crystal, method, remark, CN_avg
amorphous C46H37Si17 (1.723 g/cm3), ML-r2SCAN+rVV10, a learned potential made the glass; the potential biases the coordination, 4
amorphous Co32P21Fe32Ta15, ML-r2SCAN, a learned potential made the glass, 12
amorphous W57Co34Ta9 (at.%), ML-r2SCAN, a learned potential made the glass, 13
amorphous Nb18Ge7Te23S52 (at.%), ML-r2SCAN+rVV10, a learned potential made the glass, 3
amorphous Sb10Te48Se42 (at.%), ML-r2SCAN+rVV10, a learned potential made the glass, 2
amorphous Ge14Sb55Se31 (at.%), ML-r2SCAN+rVV10, a learned potential made the glass, 3
amorphous Ge26As63Sb11 (at.%), ML-r2SCAN+rVV10, a learned potential made the glass, 3
amorphous Ni57Si29B14 (at.%), ML-r2SCAN, a learned potential made the glass, 11